monoclinic HfZr₂Sn₄Te₂ (hafnium zirconium tin telluride) [C2, no. 5] / ML-r²SCAN / formation energy per atom including spin-orbit coupling -0.56 eV/atom